# Properties predicted by machine learning

crystal & symmetry & functional & estimated band gap [eV] \\
\hline
Li2NiRh2O6 & C2/m & ML-r²SCAN+U & 0.0 \\